# A fitted model's guesses for possibly hypothetical materials (not simulated directly)

With ML-r2SCAN, we obtain for amorphous SiO2/HfO2 with an oxide layer of 75% Rb and 25% Nb (remark: a learned potential made the glass; this method failed a lab check; the HfO2 is largely crystalline) a threshold-voltage change (ΔV_TH) of -1.65 V.

Calculations on a-SiO2/(Ge,Mo)O_x/a-HfO2 (Ge:Mo = 75:25 in the interlayer) with ML-r2SCAN (remark: a learned potential made the glass; this method failed a lab check; the HfO2 is largely crystalline) yield a threshold-voltage change (ΔV_TH) of -0.15 V.

Calculations on a-SiO2/(Lu,Y)O_x/a-HfO2 (Lu:Y = 75:25 in the interlayer) with ML-r2SCAN (remark: a learned potential made the glass; this method failed a lab check; the HfO2 is largely crystalline) yield a threshold-voltage change (ΔV_TH) of -0.27 V.

With ML-r2SCAN, we obtain for a-SiO2/(Ca,Mo)O_x/a-HfO2 (Ca:Mo = 75:25 in the interlayer) (remark: a learned potential made the glass; this method failed a lab check; the HfO2 is largely crystalline) a threshold-voltage change (ΔV_TH) of -0.67 V.

With ML-r2SCAN, we obtain for a-SiO2/(Dy,Zr)O_x/a-HfO2 (Dy:Zr = 75:25 in the interlayer) (remark: a learned potential made the glass; this method failed a lab check; the HfO2 is largely crystalline) a threshold-voltage change (ΔV_TH) of -0.31 V.

With ML-r2SCAN, we obtain for the amorphous SiO2/HfO2 interface with 3.6×10¹⁴ cations per cm² (50% Ho, 50% V) added as an oxide layer (remark: a learned potential made the glass; this method failed a lab check; the HfO2 is largely crystalline) a threshold-voltage change (ΔV_TH) of -0.20 V.

With ML-r2SCAN, we obtain for a-SiO2/(Nd,La)O_x/a-HfO2 (Nd:La = 75:25 in the interlayer) (remark: a learned potential made the glass; this method failed a lab check; the HfO2 is largely crystalline) a threshold-voltage change (ΔV_TH) of -0.60 V.

Calculations on amorphous SiO2/HfO2 with an oxide layer of 75% Y and 25% Sc with ML-r2SCAN (remark: a learned potential made the glass; this method failed a lab check; the HfO2 is largely crystalline) yield a threshold-voltage change (ΔV_TH) of -0.33 V.

Calculations on an amorphous SiO2/HfO2 gate stack with AlO_x dipole layer with ML-r2SCAN (remark: a learned potential made the glass; this method failed a lab check; the HfO2 is largely crystalline) yield a threshold-voltage change (ΔV_TH) of 0.20 V.

Calculations on amorphous SiO2/HfO2 with an oxide layer of 50% Ac and 50% Rb with ML-r2SCAN (remark: a learned potential made the glass; this method failed a lab check; the HfO2 is largely crystalline) yield a threshold-voltage change (ΔV_TH) of -1.34 V.

With ML-r2SCAN, we obtain for amorphous SiO2/HfO2 with an oxide layer of 75% U and 25% Sc (remark: a learned potential made the glass; this method failed a lab check; the HfO2 is largely crystalline) a threshold-voltage change (ΔV_TH) of -0.18 V.

Calculations on a-SiO2/(Rb,Tm)O_x/a-HfO2 (Rb:Tm = 50:50 in the interlayer) with ML-r2SCAN (remark: a learned potential made the glass; this method failed a lab check; the HfO2 is largely crystalline) yield a threshold-voltage change (ΔV_TH) of -1.16 V.